* Rh$_3$Pd$_6$Ni$_5$Y$_{25}$ (F$\bar{4}$3m, cubic): ML-r2SCAN interband imaginary permittivity ε″ at 0.5 eV 69
* VCaLi$_3$O$_3$ (R$\bar{3}$, rhombohedral): ML-r2SCAN effective mass of holes in the a–b plane 9.8 m_0
* GaMg$_2$AgS$_4$ (I$\bar{4}$2m, tetragonal): ML-HSE06 electronic polarizability 22.8 Å³ per formula unit
* Pd$_2$SrAsP (I4/mmm, tetragonal): ML-r2SCAN width of the hyperbolic region 0.000 eV
* Ir8In3 (C2/m): ML-r2SCAN plasmonic quality factor −ε$_1$/ε$_2$ at 633 nm 0.19
* Na$_3$SbO$_4$ (I$\bar{4}$3m, cubic): ML-HSE06 electronic polarizability 8.9 Å³ per formula unit
* MgAg$_3$Te$_2$ (P1, triclinic): ML-r2SCAN A$_U$ 1.67
* Ni$_2$Pr$_2$O$_3$S$_2$ (I4/mmm, tetragonal): ML-r2SCAN E(next same-spin CB) − E(lowest CB) 0.12 eV